# A fitted model's guesses (not first-principles results)

According to ML-r2SCAN meta-GGA, Rh on amorphous Al2O3 (remark: a learned potential made the glass) has a work of adhesion W$_{ad}$ for rigid separation of 1.39 J/m^2.
According to ML-r²SCAN+U, Ti$_2$NbO$_5$ (Cc, no. 9) has a bulk modulus B$_0$ of 197 GPa.
At the ML-r²SCANh level, HgZn$_4$Ge$_5$As$_{10}$ (C2, no. 5) shows a low-frequency dielectric constant of 15.5.
According to ML-r²SCAN+rVV10 with HSE06 band edges, K on the Te site (K$_{Te}$) in K$_2$NaLiTe$_2$ (Ibam, no. 72) (remark: further charges may be stable) has a (0/−1) CTL above the VBM of 2.84 eV.
At the ML-r²SCAN+rVV10 level, the Pt$_2$Ge$_3$(100) [Pnma]/ZnSnSb$_2$(100) [I$\bar{4}$2d] interface (remark: this method failed a lab check) shows a work of separation per unit area of 1.54 J/m^2.
According to ML-r²SCAN+rVV10, the (11$\bar{2}$0) surface of LiMgB$_4$ (P6/mmm, no. 191) has a work function φ of 3.85 eV.
According to an ML model of a dielectric-dependent hybrid + SOC, the junction between YInO$_3$ and Ba$_{0.5}$Pb$_{0.5}$TiO$_3$ on BaSn$_{0.25}$Ti$_{0.75}$O$_3$(001) (remark: this method failed a lab check) has a VBO (YInO$_3$ relative to Ba$_{0.5}$Pb$_{0.5}$TiO$_3$) of -0.76 eV.
According to ML-r2SCAN meta-GGA, a neutral Y vacancy (V$_{Y}$) in YBiO$_2$Br$_2$ (P$\bar{4}$m2, no. 115) (Y-rich) has an E$_f$ of 12.84 eV.
According to ML-r²SCAN with HSE06's shift, amorphous Zn84Si16 oxide (remark: a learned potential made the glass; this method failed a lab check) has a predicted E$_g$ (Tauc) of 2.74 eV.
At the ML-r2SCAN meta-GGA level, the (011) surface of W$_3$Ni$_2$ (Pmma, no. 51) shows a work function φ of 4.61 eV.
According to ML-r²SCAN+U, BaSrHfMnO$_6$ (Ibam, no. 72) (remark: without LO-TO splitting) has a highest Γ-point phonon frequency of 812 cm-1.
At the ML-r2SCAN meta-GGA level, Er$_2$SnS$_5$ (Imm2, no. 44) shows a rigidity modulus of 25.0 GPa.